Surrogate-model predictions

formula; method; remark; work of separation [J/m²]
P6/mmm NbB2(0001) on Pnma Cr3C2(001); estimated r2SCAN+rVV10; -; 5.2
Ta₄AlC₃ (0001) [P6₃/mmc]/VFeSb (110) [F4̄3m] junction; estimated r2SCAN+rVV10; this method failed a lab check: work of separation; 4.1
Rh (111) [Fm3̄m]/CuBr (110) [F4̄3m] junction; estimated r2SCAN+rVV10; this method failed a lab check: work of separation; 1.4
Cmcm HfSi2(010) on Pnnm FeSe2(001); estimated r2SCAN+rVV10; this method failed a lab check: work of separation; 2.8
Zr₂Se (100) [Pnnm]/Ir (111) [Fm3̄m] junction; estimated r2SCAN+rVV10; -; 3.3
P42/mnm SnO2(101) on C2/c Nb2O5(100); estimated r2SCAN+rVV10; -; 3
SiTe₂ (0001) [P3̄m1]/HoTl (110) [Pm3̄m] junction; estimated r2SCAN+rVV10; -; 1.5
AlTi₄N₃ (0001) [P6₃/mmc]/ZrTe (112̄0) [P6̄m2] junction; estimated r2SCAN+rVV10; -; 2.9
PtCoO₂ (011̄2) [R3̄m]/GaP (110) [F4̄3m] junction; estimated r2SCAN+rVV10; this method failed a lab check: work of separation; 1.2
Pnma CaZrO3(010) on P-3m1 SrMg2Bi2(0001); estimated r2SCAN+rVV10; -; 1.3
PdS (101) [P4₂/m]/MgF₂ (110) [P4₂/mnm] junction; estimated r2SCAN+rVV10; -; 0.6
MnPt (001) [P4/mmm]/AlInAs₂ (112) [P4̄m2] [zincblende (110)] junction; estimated r2SCAN+rVV10; this method failed a lab check: work of separation; 2.2